Estimated by a model fitted to DFT

{"compound": "HfO2", "space_group": "P21/c", "system": "Au migration by the interstitial mechanism, monoclinic, charge +1", "method": "surrogate HSE06", "migration barrier [eV]": 2.51}
{"compound": "ZrO2", "space_group": "P21/c", "system": "Co migration by the interstitial mechanism, monoclinic, charge +1", "method": "ML-predicted r²SCAN", "migration barrier [eV]": 2.85}
{"compound": "ZrSiO₄", "space_group": "I4₁/amd", "system": "iron diffusing interstitially, zircon-type, q = +2", "method": "ML-estimated r²SCAN", "migration barrier [eV]": 0.55}